| compound | space group | system | theory | remark | result |
|---|---|---|---|---|---|
| cubic V (vanadium) | I-43m | isolated La solute atom | ML-DFT (r2SCAN) | - | heat of solution from its element 3.4 eV |
| Ag(111)/C-terminated Ti3AlC(111) interface | - | - | ML-r2SCAN+rVV10 | this method failed a lab check | work of separation 2.4 J/m² |
| monoclinic CsBeVS6 | C2/m | temperature: 300 K | ML-DFT (r2SCAN) | - | isotopically pure lattice thermal conductivity 1.1 W/(m K) |
| Ti5Si4(001)/GeSe(100) interface | - | - | ML-r2SCAN+rVV10 with HSE06 band edges | this method failed a lab check | electron barrier 0.5 eV |
| monoclinic AgInGe2O6 | C2/c | - | ML-DFT (r2SCAN) | - | mean electron effective mass 0.3 m_e |
| Cs2CeCdO4 | P2/m | - | ML-DFT (r2SCAN) | - | mean electron effective mass 19 m_e |
| CoSn2(110)/SnSe2(0001) interface | - | - | ML-r2SCAN+rVV10 with HSE06 band edges | this method failed a lab check | electron barrier 0.2 eV |
| orthorhombic Mn3Sb2 | Cmc21 | - | ML-DFT (r2SCAN) | - | formation energy -0.1 eV/atom |
| ReN2 | Pmma | - | ML-DFT (PBEsol) | - | bulk modulus 367 GPa |
| tetragonal Ga5Cu6Ni6Ge2Pd3 (001) | I4mm | - | ML-DFT (r2SCAN) | - | work function 4.7 eV |
| Tl(10-10)–monolayer GaS interface | - | - | ML-r2SCAN+rVV10 with HSE06 band edges | this method failed a lab check | electron barrier 0.4 eV |
| Ta2O5 | C2/m | - | ML-DFT (r2SCAN) | - | electronic permittivity 4.6 |